Sb4Te2S (space group R-3m), (10-14) surface by ML-r2SCAN+D4 => surface energy 0.39 J/m2
(211) In12Mn surface (space group #204) by an ML model of the study of adsorption in HSE06+D4 (starting from r2SCAN's structures) => adsorption energy of Cl by HSE06+D4 -1.18 eV
Rh6SbSc (space group #123) by ML-r2SCAN meta-GGA => shear modulus 96 GPa
cubic barium fluoride (110)/orthorhombic Gd3NbO7(100) interface by ML-r2SCAN+rVV10 with HSE06 band edges (remark: 4f levels left out) => valence offset (film less substrate) -3.16 eV
strontium zirconate/BiGaO3 heterojunction grown on SrTiO3(001) by an ML model of a dielectric-dependent hybrid+SOC (remark: this method failed a lab check) => electron barrier from the first layer into the second -1.37 eV
Li2Ni23O24 (space group #166) by ML-r2SCAN+U (remark: without LO-TO splitting) => highest zone-center phonon frequency 600 cm-1
CdO5Zn4 (space group #160), Zn vacancy hopping, ion charge: 2, path: the easiest by ML-HSE06 on a learned potential's paths => migration barrier 1.09 eV
amorphous La2O3-doped Sc2O3 (5 mol% La2O3) by ML-r2SCAN+rVV10 (remark: a learned potential made the glass) => formation energy -3.77 eV/atom
Nb3Os/gallium nitride (0001) Schottky contact by ML-r2SCAN meta-GGA => interface energy 1.02 J/m²
HgO5Th2 (space group #63) by ML-HSE06 hybrid DFT => electronic permittivity 4.01
LiO8Zr3 (space group #51) by ML-r2SCAN meta-GGA => shear modulus 60 GPa
sodium tantalate/BaSn0.25Ge0.75O3 heterojunction grown on Ba0.5Ca0.5TiO3(001) by an ML model of a dielectric-dependent hybrid+SOC (remark: this method failed a lab check) => electron barrier from the first layer into the second -2.25 eV
O12Pb2Te2Ti3 (space group #198), temperature: 300 by ML-r2SCAN meta-GGA => mean lattice thermal conductivity with one isotope of each element at 300 K by the Boltzmann equation in r2SCAN 1.23 W/(m K)
C15H15IO3 (space group #4) by ML-HSE06 hybrid DFT => estimated band gap 4.17 eV
FeIrScZr (space group #216) by ML-r2SCAN meta-GGA => plasma frequency 3.45 eV
Ca2Hf10Ni3O25 (space group #14) by ML-HSE06, on the structure from r2SCAN+U => electronic permittivity 4.11